Machine-learning estimates, not calculations

compound  symmetry  system  method  remark  result
θ-Al2O3  C2/m  1NN complex of the Mn_Al substitutional defect with the Hf_Al substitutional defect  ML-HSE06  -  binding energy (positive if they attract) (Hf_Al(0) + Mn_Al(-1) → Hf_Al–Mn_Al(-1)) 0.51 eV
α-quartz SiO2  -  Zn substituting for Si as a nearest neighbour of Li on the Si sublattice  ML-predicted HSE06  shallow levels aren't counted  transition level for -4/-5 relative to the VBM 5.44 eV
beta-Ga2O3  C2/m  Al atom occupying a Ga site beside substitutional Ag on the Ga sublattice  ML-predicted HSE06  shallow levels aren't counted  transition level above valence band (0/-1) 1.51 eV
cubic BN  -  single Cr interstitial paired with Cu at an interstitial site at nearest-neighbour distance  estimated HSE06  -  binding energy associated with Cr_i(0) + Cu_i(-1) → Cr_i–Cu_i(-1) 1.75 eV
ZnS  -  vacancy-mediated Te_S (V_S partner) with charge 0, zinc-blende  ML-estimated r2SCAN  -  energy barrier for diffusion (excluding formation) 2.78 eV
wurtzite ZnO  P63mc  Mn interstitial as a nearest neighbour of the V_Zn defect  ML-estimated HSE06  -  binding energy evaluated at the conduction band's bottom 2.87 eV
quartz-type GeO2  -  La substituting for Ge directly beside N at a site normally held by O  estimated HSE06  -  charge-conserving binding energy for La_Ge(+1) + N_O(+2) → La_Ge–N_O(+3) 2.21 eV
GaSb  -  vacancy-mediated B_Ga (V_Ga partner) carrying total charge -1, zinc-blende  surrogate HSE06  -  migration barrier 2.05 eV